| Compound | Space group | Theory | Remark | Highest Γ-point phonon frequency [cm⁻¹] |
|---|---|---|---|---|
| L12 TmAl$_3$ | - | ML-r²SCAN | without LO-TO splitting | 303 |
| monoclinic TlCr$_3$Se$_5$ | C2/m | ML-r²SCAN | without LO-TO splitting | 295 |
| monoclinic RbErW$_2$O$_8$ | C2/c | ML-r²SCAN | without LO-TO splitting | 940 |
| tetragonal CsAl$_2$NbO$_6$ | I4$_1$/a | ML-HSE06 | without LO-TO splitting | 1015 |
| cubic Sr$_6$ZrO$_8$ | Fm-3m | ML-r²SCAN | without LO-TO splitting | 554 |
| PbAl2S4 | Cccm | ML-r²SCAN | without LO-TO splitting | 513 |
| monoclinic K$_2$MgGeO$_4$ | Pc | ML-HSE06 | without LO-TO splitting | 824 |
| RuSF3 | P212121 | ML-r²SCAN | without LO-TO splitting | 699 |
| monoclinic MnFe(PO$_4$)$_2$ | P2$_1$/m | ML-r²SCAN | without LO-TO splitting | 1197 |
| rhombohedral HfVCrSiS$_6$ | R3 | ML-r2SCAN+U | without LO-TO splitting | 439 |
| orthorhombic CoInGa$_2$ | Cmcm | ML-r²SCAN | without LO-TO splitting | 270 |
| V2ZnFe6O13 | C2/m | ML-r2SCAN+U | without LO-TO splitting | 711 |
| rhombohedral LuBr$_3$ | R-3 | ML-r2SCAN+rVV10 | without LO-TO splitting | 195 |
| monoclinic Ag$_3$Nb$_3$TiS$_8$ | P2$_1$/m | ML-r²SCAN | without LO-TO splitting | 402 |
| CaSiO3 | P21/c | ML-r2SCAN+U | without LO-TO splitting | 1082 |
| monoclinic PTe$_2$O | P2$_1$/m | ML-r2SCAN+rVV10 | without LO-TO splitting | 912 |
| BeGe2As3P11 | Pnma | ML-r²SCAN | without LO-TO splitting | 548 |
| triclinic Pu$_{12}$Cr$_3$TeO$_{16}$ | P1 | ML-r²SCAN | without LO-TO splitting | 523 |
| rhombohedral NaCa$_3$Bi$_3$ | R3c | ML-r²SCAN | without LO-TO splitting | 188 |
| BiSc3O6 | P21/m | ML-r²SCAN | without LO-TO splitting | 665 |
| monoclinic Pb$_2$RhVO$_6$ | P2$_1$/c | ML-r2SCANh | without LO-TO splitting | 736 |
| triclinic Mn$_7$Cr$_3$Bi$_2$WO$_{26}$ | P-1 | ML-r2SCAN+U | without LO-TO splitting | 809 |
| trigonal Ag$_2$InBO$_4$ | P-3m1 | ML-r2SCANh | without LO-TO splitting | 1020 |
| cubic Fr$_2$SnCl$_6$ | Fm-3m | ML-r2SCAN+rVV10 | without LO-TO splitting | 299 |
| tetragonal ScNiSb$_2$ | P4/nmm | ML-r2SCAN+rVV10 | without LO-TO splitting | 233 |
| monoclinic C$_{11}$H$_{15}$N$_5$O$_6$ | P2$_1$ | ML-r²SCAN | without LO-TO splitting | 3397 |
| orthorhombic CHKMg$_2$ | P2$_1$2$_1$2$_1$ | ML-r2SCAN+rVV10 | without LO-TO splitting | 1142 |
| orthorhombic BaLaSiO$_3$N | Pnma | ML-r²SCAN | without LO-TO splitting | 964 |
| hexagonal Ti$_6$BBi$_2$ | P-62m | ML-r²SCAN | without LO-TO splitting | 484 |
| KCaBiF6 | Cmcm | ML-PBEsol+U | without LO-TO splitting | 435 |
| Ba2SrAl6O12 | R-3c | ML-r²SCAN | without LO-TO splitting | 973 |
| triclinic ZnGa$_2$Te$_3$S | P1 | ML-r2SCAN+rVV10 | without LO-TO splitting | 318 |